Estimated by a model fitted to DFT

monoclinic HfO2, K in place of one Hf atom next to a Re atom occupying a Hf site
functional: estimated HSE06
energy gain upon K_Hf(-3) + Re_Hf(+2) → K_Hf–Re_Hf(-1): 1.77 eV